Properties predicted by machine learning for real and hypothetical materials:

ML-r2SCAN meta-GGA gives UNa2S4 (space group No. 85) (remark: without LO-TO splitting) a highest-frequency Γ mode without LO–TO splitting of 382 cm-1. ML-r2SCAN+rVV10 gives the (001) PtCd2Zn2Hf3Na7 surface (space group No. 11) a surface formation energy of 0.30 J m-2. ML-RPBE gives the (0001) CuAu3Rh6 surface (space group No. 166) a RPBE adsorption energy of H of 0.20 eV. ML-r2SCAN meta-GGA predicts that CaIr2Y5 (space group No. 140) has a plasma frequency ω_p of 2.04 eV. ML-r2SCAN+rVV10 with HSE06 band edges predicts that the point defect Va(Na) in cesium sodium lanthanum chloride (space group No. 225) (under the most favorable growth conditions for the defect) (remark: further charges may be stable) has an energy of defect formation with the Fermi level at the gap centre of -0.24 eV. ML-HSE06 hybrid DFT predicts that V2AlYbO8 (space group No. 195) has an optical dielectric constant of 3.47. ML-r2SCAN+U predicts that the (001) WNiMg2O6 surface (space group No. 12) (from the bulk band edges) has an ionisation energy of 6.16 eV. ML-r2SCAN+U predicts that PtNi2Ba3O9 (space group No. 62) has an effective mass of a hole (m*_h) of 7.3 m_e. ML-r2SCAN with HSE06's shift gives amorphous 68.4HfO2·16.6TiO2·11.4GeO2·3.6La2O3 (remark: a learned potential made the glass; this method failed a lab check) a predicted Tauc gap of 4.44 eV. ML-r2SCAN meta-GGA predicts that the (211) AlLa2 surface (space group No. 136) has a surface formation energy of 0.87 J m-2. ML-r2SCAN+rVV10 gives body-centered cubic W(111) with an orthorhombic Pt2Ge3(100) overlayer (remark: this method failed a lab check) an interfacial work of separation of 4.34 J m-2. ML-HSE06 hybrid DFT gives RhMg2NaH8 (space group No. 164) a predicted E_g of 3.04 eV.